Estimates, from a fitted model

Columns: ML-estimated highest optical phonon frequency [cm⁻¹]; ML-estimated formation enthalpy [eV/atom]
IrCuSb2: 218 -0.29
CaH8O4F2: 3349 -1.66
Sb3Tl9Te10Mn: 177 -0.26
AuBr2: 249 -0.17
YFe3(ScO3)4: 698 -3.05
Ca3ScN3: 616 -1.30
Te2PtI: 174 -0.26
SrS3F14: 848 -2.13
AlSn6Br3: 279 -0.50
Cs2OsCl6 (P-3m1): 356 -1.49
Rb3Y2Br9: 205 -2.17
Cs2H2MoO3F4 (P212121): 1978 -2.24